| Crystal | Symmetry | Functional | mh* [m_e] |
|---|---|---|---|
| ZrBe2Y2O7 | C2/c, #15 | ML-DFT-r2SCAN | 2.41 |
| VNaCl4 | C2/c, #15 | ML-r2SCAN+U+rVV10 | 6.2 |
| MgNbFeO6 | Pmc21 | ML-r2SCAN+U | 3.8 |
| TcFr2F6 | P-3m1, #164 | ML-DFT-r2SCAN | 47 |
| YTiO3Br | C2/m | ML-DFT-r2SCAN | 2.65 |
| BaAlBO3F2 | P-62c, #190 | ML-DFT-r2SCAN | 8.0 |
| ThAg3TlSe4 | P-43m, #215 | ML-r2SCAN+rVV10 | 0.77 |
| Cs2Rb4CuPdF10 | P4/mbm | ML-DFT-r2SCAN | 19.3 |
| VAsO4F | Pmmn, #59 | ML-r2SCAN+U | 14.6 |
| NdH3WSO9 | Pm, #6 | ML-r2SCAN+rVV10 | 7.0 |
| MoScO4Cl | C2/m, #12 | ML-DFT-r2SCAN | 2.69 |
| BaYS2F | P4/mmm | ML-r2SCAN+rVV10 | 0.68 |
| Ga9In2ScY4O24 | P-1, #2 | ML-DFT-r2SCAN | 6.2 |
| PuSc2Li3S6 | C2/m, #12 | ML-DFT-r2SCAN | 13.3 |
| K2Al4O7 | I4/mcm | ML-DFT-r2SCAN | 2.50 |
| AlGaCuLiS4 | I-4, #82 | ML-DFT-r2SCAN | 2.31 |
| BaLi2S2 | I4/mmm, #139 | ML-DFT-r2SCAN | 0.87 |
| V2HfO6 | C2/m, #12 | ML-r2SCAN+U | 6.7 |
| FeV2BaSi2O9 | C2, #5 | ML-r2SCAN+U | 17.5 |
| RhAsTe | Pbca, #61 | ML-DFT-r2SCAN | 0.38 |
| K3Mg3GaNiO8 | P-3m1 | ML-r2SCAN+U | 3.02 |
| Mg2O3 | R3, #146 | ML-DFT-r2SCAN | 5.9 |
| ZrSrSi2O7 | C2, #5 | ML-DFT-r2SCAN | 3.16 |
| GaMg3YO6 | R3m, #160 | ML-DFT-r2SCAN | 2.98 |